Estimated by a model fitted to DFT

We ran ML-HSE06 on the As_N–N_i complex in 2H-AlN (remark: shallow levels aren't counted) and found that its (+/0) donor level above the valence band is 2.39 eV. When the B_Ga–Cl_O complex in monoclinic Ga2O3 is calculated with estimated HSE06, the E_b for B_Ga (q = 0) + Cl_O (q = +1) → (B_Ga–Cl_O) (q = +1) (> 0 is attractive) is 0.84 eV. We ran estimated r2SCAN on Cr migration by the interstitial mechanism in GaN (space group P63mc) (wurtzite, charge +2) and found that its migration barrier is 1.47 eV. When the Ge_Al–V_Al complex in B3 AlAs is calculated with estimated HSE06, the E_b for Fermi energy at the valence band edge (> 0 is attractive) is 0.05 eV. We ran estimated HSE06 on the Ca_B–P_B complex in cubic BAs and found that its E_b for neutral pair from neutral constituents (> 0 is attractive) is 1.45 eV. We ran ML-estimated HSE06 on Ca on Hf's site next to W on Hf's site in HfZrO4 (space group Pc) (an ordered alloy) and found that its E_b for Ca_Hf (q = 0) + W_Hf (q = +2) → (Ca_Hf–W_Hf) (q = +2) (> 0 is attractive) is 0.33 eV. When the K_Hf–Mn_Hf complex in monoclinic HfO2 is calculated with ML-estimated HSE06 (remark: shallow levels aren't counted), the (2+/+) double donor level above the valence band is 0.57 eV. When the P_Si–Cu_i complex in alpha-quartz SiO2 (space group P3221, no. 154) is calculated with estimated HSE06, the E_b for P_Si (q = +1) + Cu_i (q = -1) → (P_Si–Cu_i) (q = 0) (> 0 is attractive) is 2.72 eV. We ran ML-estimated HSE06 on As on Si's site next to B on Si's site in diamond cubic Si (space group Fd-3m) and found that its E_b for Fermi energy at the valence band edge (> 0 is attractive) is 0.37 eV. We ran ML-HSE06 on the P_Si–V_Si complex in 4H-SiC (remark: shallow levels aren't counted) and found that its (0/-) acceptor level above the valence band is 1.85 eV. When As_i diffusion in anatase TiO2 (charge state -1) is calculated with ML-predicted r2SCAN, the migration barrier is 1.25 eV. When the Sc–vacancy pair moving on the Co sublattice in hcp Co is calculated with estimated r2SCAN, the migration barrier is 1.09 eV. When the Re_W–Fe_i complex in 2H-WSe2 is calculated with ML-HSE06, the E_b for neutral pair from neutral constituents (> 0 is attractive) is 0.43 eV. We ran estimated HSE06 on the Cl_O–Fe_i complex in theta-Al2O3 and found that its E_b for Cl_O (q = +1) + Fe_i (q = +1) → (Cl_O–Fe_i) (q = +2) (> 0 is attractive) is -0.51 eV. We ran ML-HSE06 on Si on Cd's site next to interstitial Fe in zinc-blende CdTe (space group F-43m) and found that its E_b for neutral pair from neutral constituents (> 0 is attractive) is 0.5 eV. When the La_Hf–N_i complex in zircon-type HfSiO4 is calculated with ML-estimated HSE06 (remark: shallow levels aren't counted), the (-/2-) double acceptor level above the valence band is 3.61 eV.